A fitted model's guesses for real and hypothetical materials

Compound; Theory; Remark; Predicted Eg (Tauc) [eV]
amorphous Sn–Y–Te–Se (8 at.% Sn, 5 at.% Y, 8 at.% Te and 79 at.% Se); ML-r2SCAN with HSE06's shift; "a learned potential made the glass; this method failed a lab check"; 1.19